{"formula": "orthorhombic SrCuScSe₂S", "sg": "Cmcm, No. 63", "case": "point defect F_S", "xc": "ML-DFT-HSE06", "remark": "further charges may be stable", "E(0/+1) - E_VBM [eV]": 1.58}
{"formula": "rhombohedral HgGaPSe", "sg": "R3m, No. 160", "case": "point defect Se_P", "xc": "ML-r2SCAN with HSE06 band edges", "remark": "further charges may be stable", "E(0/+1) - E_VBM [eV]": 0.89}
{"formula": "tetragonal K₂MgH₄", "sg": "I4/mmm, No. 139", "case": "point defect Ni_Mg", "xc": "ML-DFT-HSE06", "remark": "further charges may be stable", "E(0/+1) - E_VBM [eV]": 1.41}
{"formula": "orthorhombic calcium zirconium sulfide (CaZrS₃)", "sg": "Pnma, No. 62", "case": "point defect Dy_Ca", "xc": "ML-DFT-HSE06", "remark": "further charges may be stable; 4f levels left out", "E(0/+1) - E_VBM [eV]": 2.06}
{"formula": "triclinic K(SeO₃)(OH)", "sg": "P1̄, No. 2", "case": "point defect Hᵢ", "xc": "ML-DFT-HSE06", "remark": "further charges may be stable", "E(0/+1) - E_VBM [eV]": 3.43}
{"formula": "triclinic Ca₂TiSnSi₂O₁₀", "sg": "P1̄, No. 2", "case": "point defect In_Ca", "xc": "ML-DD-RSH-CAM", "remark": "further charges may be stable", "E(0/+1) - E_VBM [eV]": 4.97}
{"formula": "TiO2", "sg": "C2/m", "case": "F on O's site", "xc": "ML-DD-RSH-CAM", "remark": "further charges may be stable", "E(0/+1) - E_VBM [eV]": 4.41}
{"formula": "rhombohedral CaSc₂TiO₆", "sg": "R3, No. 146", "case": "point defect F_O", "xc": "ML-r2SCAN with HSE06 band edges", "remark": "further charges may be stable", "E(0/+1) - E_VBM [eV]": 4.13}
{"formula": "monoclinic germanium disulfide (GeS₂)", "sg": "P2₁/c, No. 14", "case": "point defect F_S", "xc": "ML-r2SCAN with HSE06 band edges", "remark": "further charges may be stable", "E(0/+1) - E_VBM [eV]": 1.77}
{"formula": "TlLa5S8", "sg": "I-4", "case": "Mg on La's site", "xc": "ML-DFT-HSE06", "remark": "further charges may be stable", "E(0/+1) - E_VBM [eV]": 0.26}
{"formula": "monoclinic Sb₂AsS₂", "sg": "C2/m, No. 12", "case": "point defect Hᵢ", "xc": "ML-DD-RSH-CAM", "remark": "further charges may be stable", "E(0/+1) - E_VBM [eV]": 0.59}
{"formula": "monoclinic ZnHg(AsO₄)F", "sg": "C2/c, No. 15", "case": "point defect V_Hg", "xc": "ML-DFT-HSE06", "remark": "further charges may be stable", "E(0/+1) - E_VBM [eV]": 0.82}
{"formula": "BaSe", "sg": "Fm-3m", "case": "As on Se's site", "xc": "ML-DD-RSH-CAM", "remark": "further charges may be stable", "E(0/+1) - E_VBM [eV]": 1.00}
{"formula": "trigonal CsTa₃O₆(SeO₃)₂", "sg": "P3̄m1, No. 164", "case": "point defect F_O", "xc": "ML-r2SCAN with HSE06 band edges", "remark": "further charges may be stable", "E(0/+1) - E_VBM [eV]": 3.92}
{"formula": "LiW2O5(AsO4)", "sg": "C2", "case": "Te on As's site", "xc": "ML-r2SCAN with HSE06 band edges", "remark": "further charges may be stable", "E(0/+1) - E_VBM [eV]": 3.27}
{"formula": "orthorhombic BeAl₄P₄Se", "sg": "Pmn2₁, No. 31", "case": "point defect Alᵢ", "xc": "ML-DD-RSH-CAM", "remark": "further charges may be stable", "E(0/+1) - E_VBM [eV]": 2.49}
{"formula": "monoclinic Cu₃Ga₃Te₄Se₂", "sg": "C2, No. 5", "case": "point defect Ag_Cu", "xc": "ML-DFT-HSE06", "remark": "further charges may be stable", "E(0/+1) - E_VBM [eV]": 0.01}
{"formula": "monoclinic calcium pyroniobate (Ca₂Nb₂O₇)", "sg": "C2/m, No. 12", "case": "point defect Oᵢ", "xc": "ML-r2SCAN with HSE06 band edges", "remark": "further charges may be stable", "E(0/+1) - E_VBM [eV]": 1.19}
{"formula": "tetragonal Ca₂Si₇O₁₆", "sg": "P4̄b2, No. 117", "case": "point defect Si_Ca", "xc": "ML-r2SCAN with HSE06 band edges", "remark": "further charges may be stable", "E(0/+1) - E_VBM [eV]": 3.75}
{"formula": "orthorhombic germanium monosulfide (GeS)", "sg": "Pnma, No. 62", "case": "point defect B_Ge", "xc": "ML-r2SCAN+rVV10 with HSE06 band edges", "remark": "further charges may be stable", "E(0/+1) - E_VBM [eV]": 0.50}
{"formula": "Ba2Si", "sg": "Pnma", "case": "In on Si's site", "xc": "ML-DD-RSH-CAM", "remark": "further charges may be stable", "E(0/+1) - E_VBM [eV]": 0.12}
{"formula": "CaCd2Se3", "sg": "Imm2", "case": "Se on Cd's site", "xc": "ML-r2SCAN with HSE06 band edges", "remark": "further charges may be stable", "E(0/+1) - E_VBM [eV]": 0.66}
{"formula": "hexagonal lanthanum fluorosulfide (LaSF)", "sg": "P6₃/mmc, No. 194", "case": "point defect V_F", "xc": "ML-r2SCAN with HSE06 band edges", "remark": "further charges may be stable", "E(0/+1) - E_VBM [eV]": 3.06}
{"formula": "monoclinic indium disilicate (In₂Si₂O₇)", "sg": "P2₁/c, No. 14", "case": "point defect Cl_O", "xc": "ML-DFT-HSE06", "remark": "further charges may be stable", "E(0/+1) - E_VBM [eV]": 4.51}